Estimates, from a fitted model

Na3EuF6 datasheet
ML-estimated formation enthalpy (typ.): -3.4 eV/atom

Eu2NiSi2O7 datasheet
ML-estimated formation enthalpy (typ.): -3.1 eV/atom

RuPd2 datasheet
ML-estimated formation enthalpy (typ.): 0.03 eV/atom

Rb2LiGdCl6 datasheet
ML-estimated formation enthalpy (typ.): -2.4 eV/atom

Ni23Ge6 datasheet
ML-estimated formation enthalpy (typ.): -0.24 eV/atom

Yb2Al3 datasheet
ML-estimated formation enthalpy (typ.): -0.32 eV/atom

Rb3H2Br3O10 datasheet
ML-estimated formation enthalpy (typ.): -0.68 eV/atom

Na6Bi4O9 datasheet
ML-estimated formation enthalpy (typ.): -1.5 eV/atom